Surrogate-model predictions

{"compound": "Tl (0001) on LaAlO3 (11−20) (rhombohedral perovskite structure)", "method": "surrogate r²SCAN+rVV10", "remark": "this method failed a lab check: a work of adhesion's change between two substrates", "reversible work per unit area to separate the interface into two free surfaces [J/m^2]": 0.5}
{"compound": "TaB2 (10-11)/BaZrO3 (100) stack", "method": "surrogate r²SCAN+rVV10", "remark": "this method failed a lab check: work of separation", "work per unit area to separate the interface into two free surfaces [J/m^2]": 1.4}
{"compound": "Pt (111)/NiAl (111) stack", "method": "surrogate r²SCAN+rVV10", "work per unit area to separate the interface into two free surfaces [J/m^2]": 4.3}
{"compound": "Ti2AlN (0001)/bcc W (110) stack", "method": "surrogate r²SCAN+rVV10", "work per unit area to separate the interface into two free surfaces [J/m^2]": 6}
{"compound": "NbRh3 (110)/ZrMo2 (110) stack", "method": "surrogate r²SCAN+rVV10", "work per unit area to separate the interface into two free surfaces [J/m^2]": 5.8}
{"compound": "Pm-3m HfIr3(100) on Cmce Ba5Sb4(100)", "method": "surrogate r²SCAN+rVV10", "remark": "this method failed a lab check: work of separation", "work per unit area to separate the interface into two free surfaces [J/m^2]": 3}
{"compound": "V (110)/cubic TaN (100) stack", "method": "surrogate r²SCAN+rVV10", "work per unit area to separate the interface into two free surfaces [J/m^2]": 4.1}
{"compound": "Nb (100)/RhSi (111) stack", "method": "surrogate r²SCAN+rVV10", "work per unit area to separate the interface into two free surfaces [J/m^2]": 4.7}
{"compound": "Pt2Si3 (0001)/Al (100) stack", "method": "surrogate r²SCAN+rVV10", "work per unit area to separate the interface into two free surfaces [J/m^2]": 2.7}
{"compound": "NiB (110)/Pd3Sn (110) stack", "method": "surrogate r²SCAN+rVV10", "work per unit area to separate the interface into two free surfaces [J/m^2]": 4.4}
{"compound": "Pm (0001)/Ti2GaC (10-10) stack", "method": "surrogate r²SCAN+rVV10", "work per unit area to separate the interface into two free surfaces [J/m^2]": 2.2}
{"compound": "Ni3C (10-14)/ScS (100) stack", "method": "surrogate r²SCAN+rVV10", "work per unit area to separate the interface into two free surfaces [J/m^2]": 2.8}